Estimates, from a fitted model

Columns: ML-estimated enthalpy of formation [eV/atom]; ML-estimated highest phonon frequency [cm-1]
PbI4 (plumbic iodide) (Pa-3) -0.32 150
Ge1 Rb1 Te4 Tl1 -0.42 240
GdTl2AgSe3 -0.94 180
Br1 In5 O10 -1.48 750
strontium cerium yttrium oxide (SrCe0.9Y0.1O2.975) -3.53 610
potassium silicide (K2Si3) -0.13 510
strontium niobium gallium oxide (Sr4NbGaO8) -3.07 750
praseodymium neodymium zinc oxide (Pr0.05Nd0.95ZnO2.985) (Pnma) -2.77 640